Estimates for ideal, clean interfaces

| formula | method | work of separation [J/m2] |
|---|---|---|
| P63/mmc V2GaC(10-10) on Fm-3m NbN(100) | ML-r2SCAN+rVV10 | 1.41 |
| film of HoHg(100) (Pm-3m) on Sb2Te(0001) (P-3m1) | ML-r2SCAN+rVV10 | 2.32 |